Sc3Mg3RhCuAl (P-6) / ML-DFT-r2SCAN / LSPR quality factor −ε′/ε″ (λ = 633 nm) 0.43
InCu9Pt3Au2 (P3121) / ML-DFT-r2SCAN / LSPR quality factor −ε′/ε″ (λ = 633 nm) 0.64